Learned estimates of DFT results (not calculations)

ML-r²SCAN with HSE06 band edges predicts that the PdSn₃/silicon(100) interface, with segregated Y (remark: this method failed a lab check) has an electron barrier of 0.39 eV.
ML-r2SCAN predicts that ordered Sc₂BiTe₀.₄S₀.₆ [Pcca, #54] has a phonon-limited resistivity at 300 K of 74 μΩ cm.